Compound & Symmetry & System & Theory & Remark & Result \\
\hline
Mg0.7Al0.3O1.15 in contact with InGaP2 & - & - & ML-r2SCAN with hybrid band edges & a learned potential made the glass; this method failed a lab check & conduction-band offset ΔEc (barrier for electrons) 1.68 eV \\
BaBe(AsO4)F & #9 & F-on-As antisite & ML-r2SCAN with HSE06 band edges & further charges may be stable & (+/0) CTL above the VBM 2.42 eV \\
Y6Nb5S & P2/m & - & ML-r2SCAN & - & predicted bandgap energy 0.00 eV \\
InGaSb (18.75% In)/InAlAs (81.25% In) grown on Al0.6875Ga0.3125Sb(001) & - & - & ML-HSE06 + spin-orbit coupling & this method failed a lab check & conduction band lineup (second layer measured from the first layer) -0.54 eV \\